At the ML-r2SCAN level, SrNbIn5Sn2 in Cmcm shows a plasma frequency of 3.18 eV.

At the ML-r2SCAN, from the Fermi surface level, Er5PS5 in C2/m shows a mean plasma frequency of 3.97 eV.

At the ML-r2SCAN level, Mo3Pa3B8 in Pmm2 shows a plasma frequency of 2.99 eV.

At the ML-r2SCAN level, Hf6RuN4 in Cmcm shows a plasma frequency of 3.34 eV.

At the ML-r2SCAN level, SrMg11Au in C2/m shows a plasma frequency of 4.81 eV.

At the ML-r2SCAN, from the Fermi surface level, ZnGe5Te4 in R-3m shows a mean plasma frequency of 2.56 eV.

According to ML-r2SCAN, CaBaNi8B2 in Pm-3n has a plasma frequency of 2.65 eV.

According to ML-r2SCAN, CrRh2S4 in C2/m has a plasma frequency of 1.21 eV.

At the ML-r2SCAN level, Au2IrO3 in Pmn21 shows a plasma frequency of 2.36 eV.

At the ML-r2SCAN level, Al2V7Cu2Ni29 in Pm shows a plasma frequency of 1.83 eV.

At the ML-r2SCAN level, La3Y2Zn11Pd10 in R-3m shows a plasma energy in r2SCAN of 3.64 eV.

At the ML-r2SCAN+rVV10 level, La4NbPtAuSe7 in P-1 shows a plasma frequency of 0.88 eV.

According to ML-r2SCAN, TaNi3Pd3Au in P4/nmm has a plasma frequency of 3.46 eV.

At the ML-r2SCAN level, In4Ni2S7 in Cmc21 shows a plasma frequency of 0.57 eV.

According to ML-r2SCAN, CaPd5C3 in P1 has a plasma frequency of 2.65 eV.

At the ML-r2SCAN level, LaCu2IrCa4 in R-3m shows a plasma frequency of 2.84 eV.

At the ML-r2SCAN level, W5Ir2B14 in Pmmn shows a plasma frequency of 3.33 eV.

At the ML-r2SCAN level, Ta2Ca9Sb in P4/mmm shows a plasma frequency of 1.82 eV.

At the ML-r2SCAN level, Sr2Pt in Pm-3 shows a plasma frequency of 1.85 eV.

According to ML-r2SCAN, Ni12Sn3Sb in P4/mmm has a plasma frequency of 2.15 eV.

At the ML-r2SCAN level, Ag2Ni9Zn4 in P-3m1 shows a plasma frequency of 4.61 eV.

At the ML-r2SCAN level, Hf4GeN3 in P63/mmc shows a plasma frequency of 4.97 eV.

According to ML-r2SCAN, BiCuS in Pnma has a plasma frequency of 0.46 eV.

According to ML-r2SCAN, Ta2Rh9Cu in P4/mmm has a plasma frequency of 4.92 eV.

At the ML-r2SCAN level, Dy2Ta4Cu2B in I4/mmm shows a plasma frequency of 3.58 eV.

According to ML-r2SCAN, Ba16O15Cl in Im-3m has a plasma frequency of 1.87 eV.

At the ML-r2SCAN level, La2Mg2Ir15 in R-3m shows a plasma frequency of 2.90 eV.

According to ML-r2SCAN, Tb4ZnSi3 in Pmm2 has a plasma frequency of 2.98 eV.

At the ML-r2SCAN level, Tc2Os3C in P4/mmm shows a plasma frequency of 6.87 eV.

According to ML-r2SCAN, YNb5Ir4Ru in I4/m has a plasma frequency of 3.38 eV.

At the ML-r2SCAN level, Sr2Ni2Au in Immm shows a plasma frequency of 3.52 eV.

According to ML-r2SCAN, Ca3Ge3Si in C2/m has a plasma frequency of 2.28 eV.